Wherever a method is named below, the value is a machine-learned estimate of what it would give, not a calculation or measurement. Some random noise has been added.

In the case of Sb on N's site next to interstitial H in wurtzite GaN (P63mc), the binding energy (positive if they attract) (between neutral defects) from ML-estimated HSE06 is about 0.3 eV.
Result for the S_Si substitutional defect in the interfacial region of Pd/Si (111) (remark: an idealized interface), ML-estimated r²SCAN level, segregation energy (energy change on moving the dopant from inside the semiconductor to its most stable interface site): about -1.3 eV.
ML-estimated HSE06 | the O–Si complex (O_i–Si_Te) in zinc telluride | binding energy for neutral pair from neutral constituents (positive means attraction) | 2.3 eV
Method: ML-estimated HSE06; property: binding energy (positive if they attract) (between neutral defects); structure: the complex formed by substitutional Br on the Ge site and substitutional Sn on the Si site in zincblende Si0.5Ge0.5 (alloy in an ordered configuration); value: about 0.76 eV.
For a system consisting of the Cl_{i}–Hf_{Zn} pair in zinc-blende SeZn, the ML-estimated HSE06 binding energy (positive if they attract) (between neutral defects) is 3.53 eV.
Based on ML-estimated HSE06, the binding energy E_b (isolated defects minus complex) for neutral defects for the Ru–Cd complex (Ru_Si–Cd_Ge) in zinc-blende SiGe (an ordered alloy) is estimated at about 0.5 eV.
[ML-estimated r²SCAN] The relaxed work of adhesion for the Ni (111)/ZrN (110) junction incorporating 0.59 ML of Zr (remark: not checked against measurements) is 3.90 J/m^2.
Question: For Si on Zr's site next to interstitial Nb in monoclinic ZrO2 (P21/c), what is the binding energy Eb (neutral defects, > 0 is attractive) in ML-estimated HSE06? Answer: about 3.3 eV.
The binding energy (positive if they attract) (between neutral defects) that ML-estimated HSE06 assigns to Fe on Ge's site next to interstitial Cu in diamond-cubic Ge (Fd-3m) is 1.81 eV.
The ML-estimated HSE06 number for the binding energy (positive if they attract) (between neutral defects) of an interstitial C atom next to an interstitial Zr atom (C_i–Zr_i) in zinc-blende Si0.5Ge0.5 (alloy with ordered site occupancy) is about 1.80 eV.
Based on ML-estimated HSE06, the vacancy-dopant cluster binding energy (amount by which the neutral cluster lies below all its isolated neutral parts) for a complex of one vacancy and one As and three Sb on adjoining lattice sites in α-germanium is estimated at 6.1 eV.
The ML-estimated r²SCAN interfacial work of separation for Rh (001) bonded to O-terminated PdCoO2 (0001) with Cl impurities at 8.5e14 cm⁻² in between (remark: not checked against measurements) is 0.09 J/m^2.
The ML-estimated HSE06 value of the E_bind (positive means attraction) for neutral defects for the C–Al complex (C_O–Al_i) in hexagonal lanthanum oxide (#164) is 4.83 eV.
Evaluating the dopant segregation energy (best interface site relative to the semiconductor interior, negative if the interface is preferred) for Ta at an interstitial site placed at the amorphous ErLaO3-on-Si (100) interface (remark: an idealized interface; a learned potential made the glass) with ML-estimated r²SCAN gives -3.05 eV.
Question: For β-silicon nitride-structured Si3N4 (10-10) coated with Pd (111), with an amount of Al equivalent to 1/4 ML at the boundary (remark: not checked against measurements), what is the work of separation (relaxed separated slabs minus the joined interface, per unit area, with the impurity on its preferred side) in ML-estimated r²SCAN? Answer: 3.3 J/m^2.
Entry for one Ti atom in place of a host Mo atom directly beside substitutional H on the Se site in 1L-MoSe2: ML-estimated HSE06 neutral complex binding energy = about 1.0 eV.
Within ML-estimated r²SCAN, the relaxed interfacial work of separation for Y (0001)/ε-TaN-structured TaN (10-11) with B at a dose of 2.9e14 cm^-2 between film and substrate (remark: not checked against measurements) comes to 3.01 J/m^2.
For the complex formed by a P substitutional on Sn and a Sb substitutional on O ($\mathrm{P_{Sn}}$–$\mathrm{Sb_{O}}$) in rutile stannic oxide (P4$_2$/mnm, #136), the complex binding energy (energy released on pairing) for neutral pair from neutral constituents at the ML-estimated HSE06 level of theory is 3.17 eV.
